W24Rh2PtIr7Sc14 (Pmm2) was studied in ML-r²SCAN, where its reflectivity at 633 nm equals 58.3 %.

Within ML-r2SCAN+rVV10, Bi2Mg3 (R-3c) is found to have a shear sound velocity of 1.82 km/s.

Within ML-r²SCAN, In2Ge2Se7 (Fd-3m) is found to have a lattice vibrational free energy at 200 K of -6.6 meV/atom.

Within ML-r2SCAN with HSE06 band edges, Rh on Ga's site in Cs2GaP3O10 (P21/c) (in the growth that favours it most) (remark: further charges may be stable) is found to have a defect formation energy ΔHD,q (q = -1, EF = EV) of 4.96 eV.